ML-DFT-r2SCAN gives monoclinic Ir2Ge5 (space group #15) a width of hyperbolic range of 0.000 eV. ML-r2SCAN+rVV10 predicts that monoclinic Ca2In3PaSe6 (space group #12) has an estimated least direct gap of 0.97 eV. ML-r2SCAN+U gives monoclinic RbCoF3 (space group #12) an isochoric specific heat at 298 K of 0.554 J/(g K). ML-DFT-r2SCAN gives tetragonal Zr2PtRh (space group #123) a least unscreened plasma energy over polarisations of 5.62 eV. ML-DFT-r2SCAN predicts that orthorhombic CeThHf4N8 (space group #38) has a volume of 13.2 Å³ per atom. ML-DFT-r2SCAN predicts that CaPd2In (space group Fm-3m) has a highest phonon frequency of 211 cm-1. ML-DFT-r2SCAN gives tetragonal Ti8Cu3Pd (space group #123) an absorption of a small sphere in water (700 to 1350 nm) of 3.95 μm²/μm³. ML-DFT-r2SCAN gives the (110) surface of Zr27Sc3Au6S2 (space group I41/amd) a tensile surface stress averaged over directions of 1.64 N/m.